# Predictions of a model fitted to DFT for possibly hypothetical materials (not simulated directly)

We ran ML-DD-RSH-CAM with spin-orbit coupling on Ag$_{3}$SbTe$_{2}$Se$_{2}$ in P$\bar{4}$2$_{1}$c and found that its estimated band gap is 0.62 eV.
When Y$_{5}$ZrP$_{6}$ in R3m is calculated with ML-hybrid DFT (HSE06), the estimated band gap is 0.00 eV.
We ran ML-hybrid DFT (HSE06) on PbAl$_{2}$ in P6$_{3}$/mmc and found that its estimated band gap is 0.00 eV.
When RbNi3In4 in R-3m is calculated with ML-hybrid DFT (HSE06), the estimated band gap is 0.00 eV.
We ran ML-hybrid DFT (HSE06) on Ba6Sr2Fe4TeS3O24 in P-1 and found that its estimated band gap is 2.84 eV.
When PdHf$_{2}$S$_{6}$ in C2 is calculated with ML-hybrid DFT (HSE06), the estimated band gap is 1.12 eV.
We ran ML-hybrid DFT (HSE06) on BaPbZrPoO$_{6}$ in C2/c and found that its estimated band gap is 3.00 eV.
We ran ML-hybrid DFT (HSE06) on ScYS3 in P21/m and found that its estimated band gap is 2.13 eV.
When SrAg$_{2}$P$_{28}$ in P1 is calculated with ML-hybrid DFT (HSE06), the estimated band gap is 1.61 eV.
When SrPb$_{3}$O$_{4}$ in P$\bar{6}$2c is calculated with ML-DD-r2SCANH with spin-orbit coupling, the estimated band gap is 3.34 eV.
When Pt2MnTe6 in C2/m is calculated with ML-hybrid DFT (HSE06), the estimated band gap is 0.00 eV.
When Ca$_{2}$PdSe in I4$_{1}$22 is calculated with ML-hybrid DFT (HSE06), the estimated band gap is 0.67 eV.
We ran ML-hybrid DFT (HSE06) on BaZn(AsO$_{4}$)(OH) in P2$_{1}$2$_{1}$2$_{1}$ and found that its estimated band gap is 4.95 eV.
We ran ML-hybrid DFT (HSE06) on Sr$_{3}$PbGa$_{8}$(SeO$_{3}$)$_{16}$ in P1 and found that its estimated band gap is 4.65 eV.
When Ti$_{2}$Al$_{5}$V$_{3}$Ni$_{2}$Ge$_{3}$ in R$\bar{3}$ is calculated with ML-HSE06+D3, the estimated band gap is 0.00 eV.
When Gd$_{11}$ScAl$_{20}$O$_{48}$ in F222 is calculated with ML-hybrid DFT (HSE06), the estimated band gap is 6.09 eV.
When Zn16Te3SeS12 in P42/mmc is calculated with ML-DD-r2SCANH with spin-orbit coupling, the estimated band gap is 2.41 eV.
When CuScTe$_{2}$ in R3m is calculated with ML-hybrid DFT (HSE06), the estimated band gap is 0.59 eV.
We ran ML-DD-r2SCANH with spin-orbit coupling on Cd$_{7}$Te$_{6}$O in P2 and found that its estimated band gap is 1.10 eV.
We ran ML-HSE06 with spin-orbit coupling on Cs$_{2}$AgGaAs$_{2}$ in P4$_{2}$/m and found that its estimated band gap is 1.31 eV.
When Mg$_{4}$MnTe$_{4}$Se in I$\bar{4}$ is calculated with ML-GW (G₀W₀@r2SCAN), the estimated band gap is 3.71 eV.
When NaTlZrF6 in P21 is calculated with ML-hybrid DFT (HSE06), the estimated band gap is 6.55 eV.
When Rb$_{3}$DyNp$_{2}$S$_{6}$ in C2/m is calculated with ML-hybrid DFT (HSE06) (remark: 4f levels left out), the estimated band gap is 1.51 eV.
We ran ML-hybrid DFT (HSE06) on Mg$_{2}$Zn$_{5}$AlOF$_{15}$ in Pmm2 and found that its estimated band gap is 5.03 eV.
When KNa$_{2}$LiMo$_{6}$O$_{20}$ in Pnma is calculated with ML-hybrid DFT (HSE06), the estimated band gap is 3.98 eV.
We ran ML-hybrid DFT (HSE06) on LaCoPtRh in F$\bar{4}$3m and found that its estimated band gap is 0.00 eV.
We ran ML-hybrid DFT (HSE06) on MgGa$_{2}$GeP$_{4}$ in Pc and found that its estimated band gap is 2.03 eV.
We ran ML-DD-r2SCANH with spin-orbit coupling on double perovskite Sr$_{2}$CaTeO$_{6}$ and found that its estimated band gap is 6.97 eV.
We ran ML-hybrid DFT (HSE06) on ZnCuP$_{2}$O$_{7}$ in P2$_{1}$/c and found that its estimated band gap is 4.29 eV.
When SrZnO2Br in C2/m is calculated with ML-hybrid DFT (HSE06), the estimated band gap is 3.39 eV.
We ran ML-GW (G₀W₀@r2SCAN) on CdInGaGeP$_{4}$ in I$\bar{4}$ and found that its estimated band gap is 1.84 eV.
When C$_{10}$H$_{24}$N$_{2}$O$_{4}$ in C2/m is calculated with ML-hybrid DFT (HSE06), the estimated band gap is 6.66 eV.